{"formula": "monolayer ZrS2 on HfSiS", "xc": "ML-r2SCAN+rVV10", "unrelaxed separation energy per unit area [J/m2]": 0.3}